Calculated results with some random noise added

| compound | space group | system | theory | remark | result |
|---|---|---|---|---|---|
| corundum (Al2O3) | - | carbon at the aluminum position complexed with an aluminum vacancy defect (C_{Al}–Vac_{Al}) | approximate HSE06 | C_Al–v_Al(-5) may not be converged; the host may rearrange around C_Al(-2); v_Al can rearrange into a lower defect | association energy (C_{Al}^2- + Vac_{Al}^3- ⇌ (C_{Al}–Vac_{Al})^5-, energy released on pairing) -1.42 eV |
| monoclinic HfO2 | No. 14 | tungsten at the hafnium position complexed with zirconium at the hafnium position (W_{Hf}–Zr_{Hf}) | approximate HSE06 | - | (1+/0) thermodynamic transition level above the valence band edge 3.67 eV |